- NaBiO2 [P-1]: ML-DFT (r2SCAN) (remark: without LO-TO splitting) highest zone-center phonon frequency 546 cm⁻¹
- C12H10O2V2 [P21/c]: ML-r2SCAN+rVV10 mean electron effective mass 7.5 electron masses
- amorphous Ge50Al50 oxynitride with 46% N: ML-r2SCAN+rVV10 (remark: a learned potential made the glass) formation energy -1.65 eV/atom
- La₂Zr₂₀In₃ [#14]: ML-DFT (r2SCAN) bulk modulus 81 GPa